Surrogate-model predictions

[ML-estimated HSE06] hexagonal La2O3 (P-3m1), Nb on La's site next to interstitial O: complex binding energy, Nb_La(+2) + O_i(-2) → Nb_La–O_i(0) = 1.28 eV
[surrogate HSE06] rhombohedral LaAlO3, F_O-Li_La complex (remark: shallow levels aren't counted): transition level above valence band (+2/+1) = 0.18 eV
[ML-estimated HSE06] rutile GeO2, Ca_Ge-Zn_Ge complex: energy lowering upon pairing, Ca_Ge(0) + Zn_Ge(0) → Ca_Ge–Zn_Ge(0) = 1.42 eV
[ML-predicted r2SCAN] C54 TiSi2, Ag substituting Si and migrating via a Si vacancy: diffusion barrier = 1.34 eV
[ML-HSE06] bulk 2H-WSe2, P on the Se sublattice paired with N occupying one Se site at nearest-neighbour distance (remark: shallow levels aren't counted): -1/-2 charge-state transition energy above the VBM = 0.61 eV
[ML-predicted HSE06] 4H-SiC, 1NN complex of F occupying one C site with O substituting for C: binding energy for F_C(+1) + O_C(+1) → F_C–O_C(+2) = 0.57 eV
[ML-estimated HSE06] β-Si3N4, Sn on the Si sublattice and an interstitial C atom on neighbouring sites (remark: shallow levels aren't counted): location of ε(+1/0) above the valence band edge = 2.03 eV
[ML-predicted r2SCAN] Ti, N(Ti) diffusing via V(Ti), hcp: energy barrier for diffusion (excluding formation) = 1.46 eV
[ML-r2SCAN] zinc-blende BAs, vacancy-mediated Li_B (V_B partner), q = +1: diffusion barrier = 3.05 eV
[ML-estimated HSE06] wurtzite ZnO, Hf_Zn-Li_Zn complex: binding energy at E_F = the conduction band's bottom = 1.11 eV
[ML-HSE06] wurtzite AlN, Fe_Al-V_Al complex (remark: shallow levels aren't counted): transition level above valence band (-1/-2) = 2.38 eV
[surrogate HSE06] α-Al2O3 (R-3c), Cr at an interstitial site as a nearest neighbour of one Cu atom in an interstitial position (remark: shallow levels aren't counted): thermodynamic charge transition level (-1/-2) from the valence band = 7.98 eV
[surrogate HSE06] monoclinic HfO2, Co interstitial as a nearest neighbour of Y occupying one Hf site: binding energy for all-neutral constituents = 4.06 eV
[estimated HSE06] cubic diamond (C), As_C-Li_i complex: complex binding energy with E_F at mid-gap = -0.92 eV
[estimated HSE06] α-quartz SiO2, one Cu atom in an interstitial position and the O_i defect side by side: energy gain upon Cu_i(+2) + O_i(0) → Cu_i–O_i(+2) = 0.51 eV
[ML-estimated r2SCAN] zinc-blende GaP, substitutional Ta on the Ga sublattice diffusing with a Ga vacancy [-4]: rate-limiting migration barrier = 2.24 eV
[ML-HSE06] sphalerite-type CdTe, Ga_Cd-C_i complex: binding energy of the pair in charge state +1 = 0.34 eV
[ML-estimated HSE06] GaSb, Ba_Ga bound to a nearest-neighbour Ga vacancy, q = +2, zinc-blende: kinetic barrier to long-range diffusion = 2.1 eV
[ML-predicted HSE06] wurtzite GaN, nearest-neighbor pair of yttrium substituting for gallium and phosphorus substituting for nitrogen: binding energy (positive if they attract) (P_N(+1) + Y_Ga(0) + 4 h⁺ → P_N–Y_Ga(+5)) = 0.24 eV
[ML-estimated HSE06] Ge-I, complex of a Ga_Ge substitution and sodium substituting for germanium: complex binding energy for total charge -2 = 0.26 eV
[estimated HSE06] baddeleyite (ZrO2), In at a site normally held by Zr paired with one Al atom in place of a host Zr atom at nearest-neighbour distance: equilibrium binding energy at the host's own trapped hole's level = 1.22 eV
[ML-estimated HSE06] rutile SnO2 (P42/mnm), K_i interstitial beside interstitial cobalt: binding energy (positive if they attract) (Co_i(+2) + K_i(+1) → Co_i–K_i(+3)) = -0.61 eV
[estimated HSE06] HfZrO4 (Pc), single Hf interstitial as a nearest neighbour of La substituting for Hf, an ordered alloy: binding energy (positive if they attract) (La_Hf(-1) + Hf_i(0) → La_Hf–Hf_i(-1)) = 0.49 eV
[ML-estimated HSE06] zinc-blende GaAs (F-43m), Hf_Ga-Sc_Ga complex: complex binding energy with E_F at the valence band's top = 0.04 eV
[estimated HSE06] InGaZnO4 (P2/m), S_O-Y_Zn pair, an ordered alloy (remark: shallow levels aren't counted): ε(+5/+3) above the valence band maximum = 0.24 eV
[ML-HSE06] silicon, C_Si-Pd_Si pair: binding energy (attraction positive) for C_Si(0) + Pd_Si(0) → C_Si–Pd_Si(0) = 0.62 eV
[ML-HSE06] zinc-blende InP (F-43m), nearest-neighbor pair of molybdenum replacing an indium atom and gallium in place of one phosphorus atom: binding energy of the pair in charge state 0 = 1.51 eV
[ML-HSE06] bulk 2H-MoS2, O on S's site next to interstitial Cl (remark: shallow levels aren't counted): transition level above valence band (0/-1) = 1.22 eV
[ML-HSE06] zinc-blende ZnS, extra K atom between lattice sites and the V_S defect side by side: fixed-charge binding energy (q = +1) = 0.78 eV
[estimated HSE06] antiferrodistortive SrTiO3, 1NN complex of Ni at an interstitial site with Y on the Sr sublattice: neutral complex dissociation energy = 0.04 eV
[estimated HSE06] zinc-blende SiGe, Au_Ge-Ga_Si complex, an ordered alloy (remark: shallow levels aren't counted): location of ε(0/-1) above the valence band edge = 0.39 eV
[estimated HSE06] cubic Y2O3 (Ia-3), Ge in place of one Y atom paired with interstitial Mn: binding energy (positive if they attract) (Ge_Y(+1) + Mn_i(+2) → Ge_Y–Mn_i(+3)) = 0.35 eV